Machine-learning estimates, not calculations

Q: What does ML-estimated HSE06 give for the Va_O–W_Sr center in tetragonal SrTiO3?
A: The binding energy (positive if they attract) (W_Sr(0) + v_O(+2) → W_Sr–v_O(+2)) is 0.22 eV.

Q: What does ML-predicted HSE06 give for the Si_Al–Cl_O center in theta-Al2O3?
A: The binding energy (positive if they attract) (between neutral defects) is 1.97 eV.

Task: estimate the surrogate HSE06 result for Mg on W's site next to P on Se's site in 2H-WSe2 [P63/mmc].
Answer: binding energy (positive if they attract) (Mg_W(-2) + P_Se(-1) → Mg_W–P_Se(-3)) -0.86 eV

Q: What does surrogate HSE06 give for the Be_i–Y_Sn center in alpha-SnO [P4/nmm]?
A: The binding energy (positive if they attract) (Y_Sn(+1) + Be_i(+2) + 2 e⁻ → Y_Sn–Be_i(+1)) is -0.18 eV.

Q: What does surrogate HSE06 give for La on Ga's site next to interstitial Mn in zinc-blende GaP [F-43m]?
A: The binding energy (positive if they attract) (Fermi level at mid-gap) is 0.3 eV.

Q: What does surrogate HSE06 give for an interstitial vanadium atom next to a substitutional Ti impurity at the Hf site in baddeleyite-type HfO2?
A: The binding energy (positive if they attract) (Ti_Hf(0) + vanadium_i(+1) → Ti_Hf–vanadium_i(+1)) is 0.76 eV.

Q: What does estimated HSE06 give for the Va_Ti–P_O center in rutile TiO2 [P42/mnm]?
A: The binding energy (positive if they attract) (P_O(+7) + v_Ti(-4) → P_O–v_Ti(+3)) is 4.01 eV.

Q: What does surrogate HSE06 give for the Cd_Zn–Be_Zn center in zincblende ZnSe [F-43m]?
A: The binding energy (positive if they attract) (Be_Zn(0) + Cd_Zn(0) → Be_Zn–Cd_Zn(0)) is 0.13 eV.

Task: estimate the ML-estimated HSE06 result for the C_Si–Au_Si center in zincblende Si0.5Ge0.5 [F-43m] (ordered alloy).
Answer: binding energy (positive if they attract) (Fermi level at mid-gap) 0.23 eV

Q: What does ML-predicted HSE06 give for the Ga_i–Ag_Ga center in zincblende GaAs?
A: The binding energy (positive if they attract) (Fermi level at the valence band's top) is 1.44 eV.

Task: estimate the estimated HSE06 result for the Ga_i–Te_O center in beta-Ga2O3.
Answer: binding energy (positive if they attract) (Te_O(0) + Ga_i(+1) → Te_O–Ga_i(+1)) 0.47 eV

Q: What does surrogate HSE06 give for the Ni_i–Sr_Al center in wurtzite AlN?
A: The binding energy (positive if they attract) (Sr_Al(-1) + Ni_i(+1) → Sr_Al–Ni_i(0)) is 1.02 eV.

Q: What does estimated HSE06 give for the S_O–F_O center in bixbyite In2O3?
A: The binding energy (positive if they attract) (between neutral defects) is 0.17 eV.

Q: What does estimated HSE06 give for N on Ge's site next to interstitial Li in diamond-cubic Ge [Fd-3m]?
A: The binding energy (positive if they attract) (between neutral defects) is 1.35 eV.

Q: What does estimated HSE06 give for the F_i–S_P center in zincblende InP?
A: The binding energy (positive if they attract) (S_P(+1) + F_i(-1) → S_P–F_i(0)) is 0.49 eV.

Q: What does estimated HSE06 give for the Na_i–Al_Si center in 3C-SiC?
A: The binding energy (positive if they attract) (Al_Si(-1) + Na_i(+1) → Al_Si–Na_i(0)) is 0.65 eV.